Neural-network predictions.

PtSr4BO3N in Imm2
functional: ML-r2SCAN + spin-orbit coupling
r2SCAN gap with the coupling: 0.6 eV